Values estimated by a neural network (not calculations)

Al0.625Ga0.375As0.375Sb0.625/Ge0.875Sn0.125, strained to In0.3125Al0.25Ga0.4375As (110) | ML-HSE06 + spin-orbit coupling (remark: this method failed a lab check) | valence band offset ΔEv (positive if lower in Ge0.875Sn0.125) -0.34 eV
titanium in P6_3/mmc, (10-11)-oriented surface | an ML model of the study of adsorption in HSE06 (starting from r2SCAN's structures) | HSE06 adsorption energy of CO -3.88 eV